Estimates, from a fitted model

Columns: ML-estimated band gap [electron volts]; ML-estimated shear modulus [GPa]; ML-estimated thermal conductivity [W/(m K)]; ML-estimated melting point [K]
TlBiFe2O5: 1.7 40.1 2.41 1242
LiAlS0.01Se1.99: 4.2 18.6 4.32 1265
BaCo(GeO3)2: 3.0 41.0 2.30 1595
Cs2Pt0.2Ge0.8I6O18: 3.1 15.5 0.90 738
AlBAs2: 1.8 67 70 1679
MnV0.2BiP0.8O5: 2.5 35.5 1.55 1249
Sr2LiAlB2F14: 10.6 22.1 1.50 812
BaCd0.7Zn0.3GeSe4: 2.5 16.6 0.76 1206
BaK3Dy6Cl23: 6.1 11.6 0.74 926
In28.8Ir6Sb3.2S21: 1.1 29.0 1.40 1267
Y2GeSO4: 3.5 53 2.42 1833
PrHoO3: 5.3 72 2.07 2449
RbTlCl2: 4.2 7.4 0.58 716
NaAl(BH4)4: 7.5 7.6 3.29 394
Mg3Sb6PbSeO22: 3.8 76 5.7 1466
GaBi0.1Sb0.9: 0.44 31.6 8.5 875
AlO: 3.6 66 22.5 1923
Ge0.08Pb0.92Se: 0.23 25.6 1.28 1255
EuSmCu0.98Rb0.02S3: 1.8 32.1 1.27 1511
NaSb(AsSe3)2: 1.4 11.2 0.65 699
K3Sr3Zn2F13: 8.1 23.9 1.40 1177
Sr2Sc0.95Cr0.05SbO6: 3.2 88 4.24 2431
Rb4SnBr6: 3.5 5.9 0.391 752
Cs1.28Cu0.72CdGeS4: 2.5 15.3 0.67 1102